Please note that all values here are machine-learned estimates of the indicated method's results, not actual calculations or measurements. Some random noise has been added.

When the ScNiSi/Si(100) heterointerface hosting antimony on a host lattice site (remark: an idealized interface) is treated with ML-predicted DFT-r2SCAN, the interfacial segregation energy is -0.81 eV.
The table lists the ML-predicted DFT-HSE06 incremental binding energy (separate cluster and interstitial minus the combined complex, all neutral) for a vacancy with one Be on neighbouring lattice sites in diamond-cubic Ge (Fd-3m) with a single tantalum interstitial attached as 3.3 eV.
Using ML-predicted DFT-HSE06, we find that the binding energy (positive if they attract) (between neutral defects) for the scandium–palladium complex (Sc_Cd–Pd_i) in CdTe (cadmium telluride) is 1.0 eV.
For a system consisting of oxygen at an interstitial site at the interface that Si(111) forms with Rh (fcc) (remark: an idealized interface), the ML-predicted DFT-r2SCAN segregation energy per atom (most stable interface position minus a position inside the semiconductor) is -0.2 eV.
Entry for Nb(110) on Ti<sub>2</sub>N(111) with zirconium at 1/4 monolayer coverage between them (remark: not checked against measurements): ML-predicted DFT-r2SCAN impurity-modified work of separation = 2.6 J m-2.
The ML-predicted DFT-r2SCAN number for the solute segregation energy (energy with the dopant at its preferred interface site less that with it in the semiconductor) of the Zr<sub>5</sub>Ge<sub>3</sub>/Si(100) heterointerface hosting the In_Si substitutional defect (remark: an idealized interface) is -2.6 eV.
With exchange and correlation described by ML-predicted DFT-r2SCAN, the dopant segregation energy for the WGe<sub>2</sub>/Si(111) interface with a substitutional bismuth atom (remark: an idealized interface) is -1.17 eV.
In this work, the total neutral-cluster binding energy for the Se2Bi2V complex in diamond-cubic Ge (Fd-3m) at the ML-predicted DFT-HSE06 level is about 7.9 eV.
The ML-predicted DFT-r2SCAN number for the dopant segregation energy (positive if the dopant prefers the semiconductor interior to every interface site) of carbon substituting for Si at the boundary between Si(111) and a film of TiNi<sub>2</sub>Ga (remark: an idealized interface) is 0.4 eV.
The ML-predicted DFT-HSE06 data give the pairing energy for neutral pair from neutral constituents (positive means attraction) for Cr_i–Hf_Si in β-Si3N4 (P63/m) as about 0.3 eV.
At the ML-predicted DFT-r2SCAN level, the bulk-to-interface transfer energy (dopant energy at the best interface site minus that in the semiconductor) for the nitrogen interstitial located at the Si(111)/Cr boundary (remark: an idealized interface) is about -1.8 eV.
With ML-predicted DFT-r2SCAN, the separation energy per unit area (after relaxation, impurity kept on the side that minimizes the energy) for Ag(001) bonded to Sc<sub>2</sub>O<sub>3</sub>(110) with fluorine at an areal density of 11.0 nm^-2 in between (remark: not checked against measurements) is about 1.2 J m-2.
At the ML-predicted DFT-HSE06 level, the binding energy Eb (> 0 is attractive) for neutral defects for a substitutional vanadium atom neighboring a substitutional vanadium atom in Ge is 1.52 eV.
